Estimates for ideal, clean interfaces

Pm-3m MgPd(110) on P41212 TeO2(101)
functional: ML-r2SCAN+rVV10
remark: this method failed a lab check: work of separation
interfacial work of separation: 1.85 J m-2